Properties predicted by machine learning for materials that may not exist (not calculations).

| compound | space group | system | functional | remark | result |
|---|---|---|---|---|---|
| NbNi₉Sn₄MoO₂₁ | P4₂nm | - | ML-r2SCAN+U and HSE06 | - | static ε_r 12 |
| InAlN (In fraction 0.25)/Mg₀.₁₂₅Cd₀.₁₂₅Zn₀.₇₅O interface, (0001) orientation, at the in-plane lattice constant of In₀.₀₈Ga₀.₉₂N | - | - | ML-HSE06 + spin-orbit coupling | this method failed a lab check | CBO (Mg₀.₁₂₅Cd₀.₁₂₅Zn₀.₇₅O relative to In₀.₂₅Al₀.₇₅N) -0.6 eV |
| Sr₂NAt | R-3m | - | ML-r2SCAN+rVV10 | - | electron band mass 0.4 m₀ |
| monolayer PtTe2 on As(01-12) | - | - | ML-r2SCAN+rVV10 with HSE06 band edges | this method failed a lab check | φ_Bn 0.6 eV |
| Rb₂NiPd₂S₄ (rubidium nickel palladium sulfide) | Fmmm | at T = 300 K | ML-r2SCAN+rVV10 | - | lattice contribution to thermal conductivity in the isotopically pure limit 2.5 W/(m·K) |
| Al₂GeSe | I-42d | point defect Sb_Ge | ML-r2SCAN with HSE06 band edges | further charges may be stable | (0/-1) charge transition level above the VBM 1.8 eV |
| In2SnAs | P21/m | (001) surface | ML-r2SCAN+rVV10 | - | E_surf 0.6 J/m2 |
| Al3Au2Ga | Pmm2 | - | ML-r2SCAN | - | plasma energy ħω_p 6.8 eV |
| ZnGeN₂ | Pna2₁ | point defect C_N | ML-r2SCAN with HSE06 band edges | further charges may be stable | (0/-1) charge transition level above the VBM 1.5 eV |
| InAs0.375P0.625/In0.4375Al0.5625As on In0.5625Ga0.4375As(110) | - | - | ML-HSE06 + spin-orbit coupling | this method failed a lab check | CBO (In₀.₄₃₇₅Al₀.₅₆₂₅As relative to InAs₀.₃₇₅P₀.₆₂₅) 0.4 eV |
| Sc₁₄Si₄B₁₈N₃ | P-3m1 | - | ML-PBEsol | - | rigidity modulus 157 GPa |
| amorphous Sb₃₀Se₂₄Te₂₄Ge₂₂ | - | - | ML-r2SCAN+D3 | a learned potential made the glass | predicted energy gap excluding band tails 1.1 eV |